Estimates for ideal, clean interfaces

{"compound": "I4/mmm TiAl3(001) on I41/a ZrGeO4(001)", "method": "ML-r2SCAN+rVV10", "remark": "this method failed a lab check: work of separation", "work of separation [J/m2]": 1.66}